Surrogate-model predictions

{"formula": "monoclinic HfO2", "case": "substitutional Ba on the Hf site as a nearest neighbour of the Be-on-Hf substitution", "xc": "estimated HSE06", "binding energy (positive if they attract) (between neutral defects) [eV]": 2.59}
{"formula": "monoclinic ZrO2", "case": "nearest-neighbour pair of substitutional Ta on the Zr site and Mo substituting for Zr", "xc": "ML-HSE06", "fixed-charge binding energy (q = +1) [eV]": 0.06}
{"formula": "zinc-blende ZnS", "case": "interstitial Be next to interstitial Cl", "xc": "surrogate HSE06", "pair binding energy (Be_i(+2) + Cl_i(+1) → Be_i–Cl_i(+3)) [eV]": -0.49}
{"formula": "bulk hexagonal BN", "case": "As on B's site next to Ge on B's site", "xc": "ML-estimated HSE06", "binding energy with the Fermi level at mid-gap [eV]": 0.6}
{"formula": "Hf0.5Zr0.5O2 in hafnia's polar orthorhombic form, with Hf and Zr in alternate (001) planes", "case": "complex of arsenic substituting for oxygen and a germanium atom occupying a hafnium site", "xc": "estimated HSE06", "complex binding energy for total charge +3 [eV]": 1.96}
{"formula": "c-silicon", "case": "complex formed by Te on a lattice site and a vanadium interstitial defect", "xc": "surrogate DFT-HSE06", "association energy (neutral pair from neutral constituents, energy released on pairing) [eV]": 0.98}
{"formula": "wurtzite AlN", "case": "Ba_Al-Be_Al complex", "xc": "ML-HSE06", "association energy for Ba_Al(+2) + Be_Al(0) → Ba_Al–Be_Al(+2) [eV]": 1.25}
{"formula": "β-Si3N4", "case": "nearest-neighbour pair of one Na atom in place of a host Si atom and Hf on the Si sublattice", "xc": "surrogate HSE06", "pair binding energy for a Fermi level at the valence band's top [eV]": 0.61}
{"formula": "sapphire (Al2O3)", "case": "Cu_i-Na_i pair", "xc": "surrogate HSE06", "complex binding energy with E_F at the valence band's top [eV]": -0.9}
{"formula": "ceria (CeO2)", "case": "F on O's site next to Si on Ce's site", "xc": "ML-estimated HSE06", "energy lowering upon pairing, F_O(+1) + Si_Ce(0) → F_O–Si_Ce(+1) [eV]": 0.36}
{"formula": "zinc-blende GaAs", "case": "interstitial Li atom in the first coordination shell of an extra Cr atom between lattice sites", "xc": "ML-predicted HSE06", "binding energy (attraction positive) for Cr_i(0) + Li_i(+1) → Cr_i–Li_i(+1) [eV]": 0.26}
{"formula": "Ge", "case": "substitutional tin paired with substitutional vanadium", "xc": "ML-HSE06 hybrid DFT", "binding energy of the complex ((Sn_Ge–vanadium_Ge)⁻ formed from Sn_Ge⁰ + vanadium_Ge⁻, energy cost of separating the pair) [eV]": 0.06}